A fitted model's guesses

ML-r²SCAN+rVV10 with HSE06 band edges run on PtS(110) (P42/mmc) grown on FeSi2(201) (Cmce) finished: valence band offset ΔEv (positive if lower in FeSi2) = -0.28 eV
ML-r2SCAN meta-GGA run on Ba2MgO3(10-1) (C2/c) finished: IP = 3.42 eV
ML-r²SCAN+rVV10 with HSE06 band edges run on LaLuO3(100) (Pnma) grown on CsHgF3(110) (Pm-3m) finished: valence band offset ΔEv (positive if lower in CsHgF3) = 0.87 eV
ML-RPBE run on Pd2GeP(001) (P21/m) finished: energy of adsorption of CH3 (GGA-RPBE) = 0.52 eV
ML-r²SCAN+rVV10 run on K2RbAl3P6Se6S12 (Fdd2) finished: ΔHf = -0.77 eV/atom
ML-r²SCAN+rVV10 with HSE06 band edges run on NdOBr(001) (P4/nmm) grown on Mg2Si(110) (Fm-3m) (remark: 4f levels left out) finished: valence band offset ΔEv (positive if lower in Mg2Si) = -4.01 eV
ML-r²SCAN+U run on Zn2SeO4 (Fd-3m), neutral missing oxygen atom (VO), O-rich finished: ΔEf = 2.82 eV
an ML model of a dielectric-dependent hybrid with spin–orbit coupling run on NaTa0.25Nb0.75O3/SrTiO3 interface on a (001) Sr0.5Pb0.5TiO3 substrate (remark: this method failed a lab check) finished: valence band offset ΔEv (positive if lower in SrTiO3) = -0.34 eV
ML-r2SCAN meta-GGA run on BeSiB2N4 (I-42m) finished: electron effective mass m* = 0.40 mₑ
an ML model of a dielectric-dependent hybrid with spin–orbit coupling run on SrSnO3/LaGa0.5Sc0.5O3 interface on a (001) KTaO3 substrate (remark: this method failed a lab check) finished: valence band offset ΔEv (positive if lower in LaGa0.5Sc0.5O3) = -0.73 eV
ML-r2SCAN meta-GGA run on MnRu4In2P (I4/mcm), neutral In vacancy, In-rich finished: ΔEf = 2.11 eV
ML-r²SCAN+rVV10 run on VTeS (R3m) finished: B0 = 37.6 GPa